Surrogate-model predictions

trigonal HfTe<sub>2</sub>(0001)/orthorhombic BaCO<sub>3</sub>(100) was studied in ML-estimated r2SCAN+rVV10 (remark: this method failed a lab check: work of separation), where its work per unit area to separate the interface into two free surfaces equals 0.28 J m-2.
Pnma Ba3GeO(010) on P-3m1 Ho2O2Se(01-11) was studied in ML-estimated r2SCAN+rVV10, where its work per unit area to separate the interface into two free surfaces equals 1.09 J m-2.
R-3c LaCuO3(11-20) on Im-3m K(110) was studied in ML-estimated r2SCAN+rVV10, where its work per unit area to separate the interface into two free surfaces equals 1.76 J m-2.
Within ML-estimated r2SCAN+rVV10, tetragonal V<sub>3</sub>S(110)/cubic YPo(100) is found to have a work per unit area to separate the interface into two free surfaces of 1.31 J m-2.
P-31m Ta2N(10-10) on Fm-3m CaF2(110) was studied in ML-estimated r2SCAN+rVV10 (remark: this method failed a lab check: work of separation), where its work per unit area to separate the interface into two free surfaces equals 1.2 J m-2.
Within ML-estimated r2SCAN+rVV10, rhombohedral KYS<sub>2</sub>(0001)/tetragonal PtS(100) is found to have a work per unit area to separate the interface into two free surfaces of 0.93 J m-2.
cubic Sc<sub>3</sub>InN(110)/cubic Cu<sub>3</sub>NbS<sub>4</sub>(110) was studied in ML-estimated r2SCAN+rVV10 (remark: this method failed a lab check: work of separation), where its work per unit area to separate the interface into two free surfaces equals 1.93 J m-2.
cubic LaPb<sub>3</sub>(111)/cubic BeSe(111)A was studied in ML-estimated r2SCAN+rVV10 (remark: this method failed a lab check: work of separation), where its work per unit area to separate the interface into two free surfaces equals 0.96 J m-2.
Within ML-estimated r2SCAN+rVV10, I4/mcm V5Si3(100) on P212121 KAs(001) (remark: this method failed a lab check: work of separation) is found to have a work per unit area to separate the interface into two free surfaces of 1.4 J m-2.
I4/mmm TiAl3(001) on Pm-3m Sc3InN(100) was studied in ML-estimated r2SCAN+rVV10, where its work per unit area to separate the interface into two free surfaces equals 2.74 J m-2.
Within ML-estimated r2SCAN+rVV10, orthorhombic YGe(001)/orthorhombic BaAu<sub>2</sub>P<sub>4</sub>(001) (remark: this method failed a lab check: work of separation) is found to have a work per unit area to separate the interface into two free surfaces of 1.85 J m-2.
ZrRu (110) deposited on BaNiO₃ (112̄0) was studied in ML-estimated r2SCAN+rVV10 (remark: this method failed a lab check: work of separation), where its work per unit area to separate the interface into two free surfaces equals 4.78 J m-2.